Task: estimate the ML-r2SCAN result for MgPt2 in I4/mmm.
Answer: N(EF) 0.450 per eV per atom

Q: What does ML-r2SCAN give for intermetallic Sc3Pt4Sn in P4/mmm?
A: The solar absorptance αs (opaque) is 38.4 %.

Task: estimate the ML-r2SCAN result for CoAu2Sn4 in C2/m.
Answer: elastic modulus 89 GPa

Task: estimate the ML-HSE06 result for neodymium lanthanum platinum oxide (Nd2LaPtO6) in P21/c (remark: 4f levels left out).
Answer: estimated direct band gap 2.66 eV